Neural-network predictions (not simulated directly).

Rh2Ru2Ce3Ge4 [Immm, orthorhombic]; ML-r2SCAN; dip reflectivity R_dip 44.2 %